* Ag2MgHfO4 in C2/m: ML-DFT (PBEsol) modulus of rigidity (G) 35.5 GPa
* AlGa2Cu2 in P21/m: ML-DFT (r2SCAN) modulus of rigidity (G) 38.7 GPa
* CaRu3N6O23 in P4mm: ML-r2SCAN+rVV10 modulus of rigidity (G) 12.8 GPa
* Ca2Bi in I4/mmm: ML-r2SCAN+rVV10 modulus of rigidity (G) 27.0 GPa
* ZrSAuGa2 in P4/nmm: ML-DFT (r2SCAN) modulus of rigidity (G) 37.3 GPa
* Co3Tc6Ru9Pt10 in Pmmn: ML-DFT (r2SCAN) modulus of rigidity (G) 146 GPa
* Ti4In2Tc5Mo5As2 in C2/m: ML-DFT (PBEsol) modulus of rigidity (G) 90 GPa
* Pd3IrC4 in Pmmm: ML-r2SCAN+rVV10 modulus of rigidity (G) 84 GPa
* In4Se5Te in Imma: ML-r2SCAN+rVV10 modulus of rigidity (G) 21.5 GPa
* TlIn5GaO9F3 in P1: ML-r2SCAN+rVV10 modulus of rigidity (G) 55 GPa
* Ta3Ru4Cu in Pmmm: ML-DFT (r2SCAN) modulus of rigidity (G) 108 GPa
* BaNiC in Immm: ML-DFT (r2SCAN) modulus of rigidity (G) 25.7 GPa
* LuCuO3 in Pna2_1: ML-r2SCAN+U modulus of rigidity (G) 67 GPa
* BaScMg17 in R3m: ML-DFT (LDA) modulus of rigidity (G) 24.2 GPa
* BaY2Te4 in R-3m: ML-r2SCAN+rVV10 modulus of rigidity (G) 14.0 GPa
* Mn2MoZn in I4_1/a: ML-DFT (r2SCAN) modulus of rigidity (G) 62 GPa